{"formula": "HfPd3Pt4", "sg": "Im-3m", "xc": "ML-r²SCAN", "magnetization M [μB per atom]": 0.000}
{"formula": "YScSiSe", "sg": "R3m, rhombohedral", "xc": "ML-r²SCAN", "lowest plasmon energy [eV]": 16.1}
{"formula": "intermetallic NdCoCa4", "sg": "Pmma, orthorhombic", "xc": "ML-r²SCAN", "hyperbolic spectral bandwidth Δ(ħω) [eV]": 0.000}
{"formula": "In0.5Ga0.5As–In0.5Al0.5As0.875Sb0.125 heterointerface, (001) orientation, at the in-plane lattice constant of GaAs", "xc": "ML-HSE06+SOC", "predicted energy gap of In0.5Al0.5As0.875Sb0.125 [eV]": 1.21}